compound, symmetry, method, direct optical absorption onset E_onset at 1 μm⁻¹ [eV]
Cs2TaI2F4, I4/mmm, ML-r2SCAN+rVV10 shifted to the HSE06 gap, 3.16
Cs2Fe2As2O, C2/m, ML-r2SCAN+rVV10 shifted to the HSE06 gap, 1.66
BeAl2SiO6, I41/amd, ML-r2SCAN shifted to the HSE06 gap, 8.17
Ba6PdO8, Fm-3m, ML-r2SCAN shifted to the HSE06 gap, 2.94
Cs4MnBr6, P4/mnc, ML-r2SCAN+rVV10 shifted to the HSE06 gap, 5.12
rubidium fluoroborate (RbBF4), Pnma, ML-r2SCAN shifted to the HSE06 gap, 9.88
Au3HSe2O8, P-1, ML-r2SCAN shifted to the HSE06 gap, 2.56
Cs6Y21S34F, C2/m, ML-r2SCAN+rVV10 shifted to the HSE06 gap, 3.29
ZrNbN3, R3c, ML-r2SCAN shifted to the HSE06 gap, 2.77
K2As2O5, P1, ML-r2SCAN shifted to the HSE06 gap, 5.30
Cs4Mg5ZrSe4O17, R-3m, ML-r2SCAN shifted to the HSE06 gap, 5.64
RbZnRhF6, Imma, ML-r2SCAN shifted to the HSE06 gap, 3.82
KLi2TiF8, P-1, ML-r2SCAN shifted to the HSE06 gap, 4.30
Mn3IrO8, R-3m, ML-r2SCAN+U+rVV10 shifted to the HSE06 gap, 1.78
C16H12Cl3O4Re, P-1, ML-r2SCAN+rVV10 shifted to the HSE06 gap, 2.86
Mg3SO6, P21/c, ML-r2SCAN shifted to the HSE06 gap, 7.10
Ag3PSeNO5, Imma, ML-r2SCAN shifted to the HSE06 gap, 2.13
Zn3In2Cl8, C2/m, ML-r2SCAN+U+rVV10 shifted to the HSE06 gap, 4.33
BaLaAgSeS2, Cmcm, ML-r2SCAN+rVV10 shifted to the HSE06 gap, 3.05
EuYCuSeS2, Cmcm, ML-r2SCAN shifted to the HSE06 gap, 1.64
NaTlI4, I-4, ML-r2SCAN+rVV10 shifted to the HSE06 gap, 2.15
Y3CdAlS7, P63, ML-r2SCAN shifted to the HSE06 gap, 3.41
BaBeV2O7, Pnma, ML-r2SCAN shifted to the HSE06 gap, 4.66
Cs2ReI5F, I4mm, ML-r2SCAN+rVV10 shifted to the HSE06 gap, 2.45
BiIn2AlS6, C2/c, ML-r2SCAN shifted to the HSE06 gap+SOC, 2.16
CaNiCoF6, P42nm, ML-r2SCAN+U shifted to the HSE06 gap, 6.08
K2VBr4Cl2, C2/m, ML-r2SCAN+U+rVV10 shifted to the HSE06 gap, 2.07
AgTiWO6, C2/c, ML-r2SCAN shifted to the HSE06 gap, 1.81
Mg3SrO4, Cmmm, ML-r2SCAN shifted to the HSE06 gap, 5.26
AgMoPO4F2, I-4, ML-r2SCAN+rVV10 shifted to the HSE06 gap, 2.47
dicalcium uranate (Ca2UO5), C2/c, ML-r2SCAN shifted to the HSE06 gap, 4.64
BaAcScO4, I4mm, ML-r2SCAN shifted to the HSE06 gap, 5.31